Estimates, from a fitted model

For each compound: ML-estimated room-temperature resistivity [μΩ cm]; ML-estimated Debye θ [kelvins]; ML-estimated linear thermal expansion coefficient [10⁻⁶/K]; ML-estimated mean atomic volume [Å³/atom]; ML-estimated incompressibility [GPa]
Pd4Sn9Ce11 = 247, 209, 14, 27.8, 67
Ca3LiN (#194) = 34.0, 327, 22, 26.2, 33
Pd2Ti4O = 287, 312, 11, 14.12, 190
RbAs2Pt2 = 82, 163, 22, 23.4, 43
CuCeAs2 = 141, 269, 15, 20.0, 90
Ga4FeTm2Ge2 = 67, 296, 14, 18.18, 90
SiPt2C = 49.8, 308, 10, 13.02, 220
SmMgZn4 = 34.8, 328, 17, 18.73, 70
AlMn2O2 = 131, 518, 11, 11.09, 130
Ba2I = 110, 131, 28, 45.8, 19
BiGa2As = 66, 243, 6.2, 26.5, 64
MnCo3N = 123, 407, 11, 10.65, 190
Ce0.7Pr0.3AgAl3 = 37.0, 342, 14, 20.2, 80
PtNbAs (#62) = 403, 262, 10, 15.87, 200
Al13Si3 = 7.8, 419, 20, 16.54, 80
Au2Sn2Co3LuBa = 128, 217, 14, 19.81, 90
Pt0.7Au0.3Ge = 60, 247, 13, 16.87, 150
Sn0.96Pb0.04 = 28.5, 190, 18, 28.8, 49
La16Si15Ni9Sn6 = 71, 331, 12, 21.8, 90
SiHf5Al4C7 = 33.1, 556, 7.7, 12.44, 190
Yb0.96Ce0.04 = 34.5, 115, 25, 40.9, 17
CoGa4Y = 31.4, 377, 14, 16.87, 100
CoEuSi3 = 66, 392, 12, 16.47, 100
HfTaNbWC4 = 77, 596, 7.2, 11.11, 310
BaCo6S8 = 291, 335, 13, 17.20, 74
Cu2RbSe2 = 140, 192, 30, 22.8, 37
K24Zn136 = 25.3, 291, 27, 19.33, 48
MnGdSi3 = 135, 421, 12, 16.30, 110
Ru3Ba2O9 (#197) = 361, 326, 10, 13.98, 110
NbTe5Pd = 38.0, 172, 15, 27.0, 39
YNi2B2Ir (#139) = 52, 441, 9, 11.99, 210
CsEu(FeGe)4 = 289, 250, 18, 20.1, 56